Estimated by a model fitted to DFT

When a complex of a B atom occupying a Hf site and a Ni atom occupying a Hf site in monoclinic HfO2 is calculated with estimated HSE06 (remark: shallow levels aren't counted), the transition level above valence band (0/-1) is 1.27 eV.

When one O atom in place of a host C atom adjacent to the F_C substitutional defect in 4H-SiC is calculated with ML-estimated HSE06 (remark: shallow levels aren't counted), the thermodynamic +2/+1 level above the valence band is 1.56 eV.

We ran ML-estimated HSE06 on a Ge_Cu substitution paired with a lithium atom at an interstitial site in cuprite Cu2O (remark: shallow levels aren't counted) and found that its energy of the +1/0 transition above the valence band top is 1.06 eV.

We ran ML-estimated HSE06 on the Fe_Al-Sc_Al pair in α-Al2O3 (remark: shallow levels aren't counted) and found that its ε(+1/0) − E_V is 1.21 eV.

We ran ML-HSE06 on one C atom in place of a host O atom adjacent to one P atom in place of a host O atom in rutile GeO2 (remark: shallow levels aren't counted) and found that its ε(-1/-3) referenced to the valence band edge is 3.68 eV.

When a single Ti atom replacing Si adjacent to the Br_N substitutional defect in β-Si3N4 is calculated with ML-estimated HSE06 (remark: shallow levels aren't counted), the (+1/0) level measured from the valence band maximum is 3.27 eV.

When the Bi_Si-Pd_Si complex in diamond cubic Si (space group Fd-3m) is calculated with ML-predicted HSE06 (remark: shallow levels aren't counted), the 0/-1 ionization level above the VBM is 0.88 eV.

We ran estimated HSE06 on substitutional Sn on the Si site paired with an interstitial Be atom at nearest-neighbour distance in alpha-quartz SiO2 (remark: shallow levels aren't counted) and found that its E(0/-1) − E_VBM is 7.22 eV.

We ran surrogate HSE06 on interstitial Cl and S occupying one O site on neighbouring sites in β-Ga2O3 (space group C2/m) (remark: shallow levels aren't counted) and found that its +5/+3 thermodynamic level (from VBM) is 0.86 eV.

We ran surrogate HSE06 on a C_O substitution paired with an I atom occupying an O site in monoclinic ZrO2 (space group P21/c) (remark: shallow levels aren't counted) and found that its position of the +5/+3 level above the VBM is 2.59 eV.

We ran ML-predicted HSE06 on substitutional Sb on the Sn sublattice next to a Te atom occupying an O site in rutile SnO2 (remark: shallow levels aren't counted) and found that its ε(+5/+3) − E_V is 0.37 eV.

When interstitial Zn immediately neighbouring Si at a site normally held by Zn in zinc-blende ZnS is calculated with ML-predicted HSE06 (remark: shallow levels aren't counted), the position of the +4/+2 level above the VBM is 1.03 eV.